Machine-learned estimates follow: all values approximate what the named method would give, and none is a calculation or measurement. Some random noise has been added.

Estimated binding energy (separated minus paired, all defects neutral) for a single Zn atom replacing Ge and one Ag atom in place of a host Ge atom on neighbouring sites in SiGe, ordered as zinc blende (the real alloy is random) (ML-estimated HSE06): about 0.7 eV.
In the ML-estimated HSE06 description of the F_i defect trapped by a vacancy with three Mg on neighbouring lattice sites in germanium, the interstitial detachment energy (cost of moving the added interstitial far from the cluster, all species neutral) is 3.7 eV.
We report the ML-estimated HSE06 stepwise interstitial binding energy for the complex formed when one Ag atom in an interstitial position joins a complex of one vacancy and two In on adjoining lattice sites in germanium (remark: all defects neutral) as 2.7 eV.
Using ML-estimated HSE06, we find that the binding energy of the added interstitial for the complex formed when O at an interstitial site joins a vacancy with one B on neighbouring lattice sites in Ge (remark: all defects neutral) is about 2.3 eV.
Turning to the complex formed when a single Ag interstitial joins the vacancy-centred Te3V cluster in Si, the ML-estimated HSE06 trapping energy (energy released when the neutral cluster binds one more neutral interstitial) amounts to 2.2 eV.
Based on ML-estimated HSE06, the pair dissociation energy (energy needed to split the neutral pair into isolated neutral defects) for the 1NN complex of an interstitial Co atom with a substitutional Fe atom in Ge is estimated at 1.6 eV.
Property: pair binding strength (energy by which the neutral pair lies below its separate neutral constituents); system: a complex of interstitial Mo and interstitial Pd at nearest-neighbour separation in Ge (Fd-3m); ML-estimated HSE06 value: about 0.75 eV.
Property: complex binding energy (sum of the two neutral formation energies minus that of the neutral pair); system: Br on the Ge sublattice next to the Sc-on-Ge substitution in SiGe, ordered as zinc blende (the real alloy is random); ML-estimated HSE06 value: about 1.1 eV.
The predicted defect-pair binding energy (all species neutral, positive for attraction) for substitutional Nb with an interstitial H atom as its nearest neighbour in silicon, using ML-estimated HSE06, is 1.75 eV.
When Ge (Fd-3m) with a substitutional Ga atom sitting right next to one Au atom in an interstitial position is treated with ML-estimated HSE06, the neutral-pair binding energy is about 0.4 eV.
For reference, the ML-estimated HSE06 neutral-pair binding energy for O at an interstitial site in the first coordination shell of a single Y atom replacing Ge in germanium is about 1.4 eV.
